These calculated values have been blurred a little, so none is exact.

Turning to YScO₃/Ba₀.₅Sr₀.₅Sn₀.₂₅Ti₀.₇₅O₃ on Ba₀.₅Sr₀.₅Sn₀.₂₅Ti₀.₇₅O₃(001), the approximate dielectric-dependent hybrid with spin–orbit coupling VBM of YScO₃ relative to Ba₀.₅Sr₀.₅Sn₀.₂₅Ti₀.₇₅O₃ amounts to about 0.0 eV.
Note that the approximate HSE06 with spin–orbit coupling VBM of Al₀.₈₁₂₅Ga₀.₁₈₇₅As₀.₆₈₇₅Sb₀.₃₁₂₅ relative to In₀.₇₅Ga₀.₂₅P₀.₈₇₅Sb₀.₁₂₅ for Al₀.₈₁₂₅Ga₀.₁₈₇₅As₀.₆₈₇₅Sb₀.₃₁₂₅/In₀.₇₅Ga₀.₂₅P₀.₈₇₅Sb₀.₁₂₅ on InP(001) is 0.1 eV.
Note on Ga₀.₅₆₂₅Al₀.₄₃₇₅As/Al₀.₈₇₅Ga₀.₁₂₅As₀.₇₅P₀.₂₅ on GaAs(001): VBM of Al₀.₄₃₇₅Ga₀.₅₆₂₅As relative to Al₀.₈₇₅Ga₀.₁₂₅As₀.₇₅P₀.₂₅ with approximate HSE06 with spin–orbit coupling is about 0.03 eV.
For reference, the approximate HSE06 with spin–orbit coupling VBM of Al₀.₇₅Ga₀.₂₅As₀.₈₇₅P₀.₁₂₅ relative to In₀.₅Al₀.₅P for Al₀.₇₅Ga₀.₂₅As₀.₈₇₅P₀.₁₂₅/Al₀.₅In₀.₅P on GaAs(001) is about 0.2 eV.
For the VBM of ZnS₀.₂₅Se₀.₀₆₂₅Te₀.₆₈₇₅ relative to Hg₀.₆₈₇₅Cd₀.₃₁₂₅S for ZnS0.25Se0.0625Te0.6875/Hg0.6875Cd0.3125S on InP(110), the approximate HSE06 with spin–orbit coupling value is about 0.29 eV.
System: In₀.₈₇₅Ga₀.₁₂₅As₀.₄₃₇₅Sb₀.₅₆₂₅/AlSb on InAs(001); functional: approximate HSE06 with spin–orbit coupling; VBM of In₀.₈₇₅Ga₀.₁₂₅As₀.₄₃₇₅Sb₀.₅₆₂₅ relative to AlSb: about 0.24 eV.
Approximate dielectric-dependent hybrid with spin–orbit coupling | Pb₀.₅Sr₀.₅TiO₃/Bi₀.₅La₀.₅ScO₃ on Sr₀.₅Pb₀.₅TiO₃(001) | VBM of Sr₀.₅Pb₀.₅TiO₃ relative to La₀.₅Bi₀.₅ScO₃ | about 0.23 eV
Going by approximate HSE06 with spin–orbit coupling, the VBM of InAs₀.₅₆₂₅Sb₀.₄₃₇₅ relative to Zn₀.₅₆₂₅Cd₀.₄₃₇₅S₀.₀₆₂₅Te₀.₉₃₇₅ for InSb₀.₄₃₇₅As₀.₅₆₂₅/Zn₀.₅₆₂₅Cd₀.₄₃₇₅S₀.₀₆₂₅Te₀.₉₃₇₅ on InAs₀.₅₆₂₅Sb₀.₄₃₇₅(110) (remark: a layer has next to no gap) should be 0.6 eV.
For reference, the approximate dielectric-dependent hybrid with spin–orbit coupling VBM of β-Al₀.₂₅In₀.₂₅Ga₁.₅O₃ relative to β-Ga₂O₃ for β-Al₀.₂₅In₀.₂₅Ga₁.₅O₃/β-Ga₂O₃ on β-In₀.₂₅Ga₁.₇₅O₃(010) (remark: this method failed a lab check: barrier for holes) is about 0.0 eV.
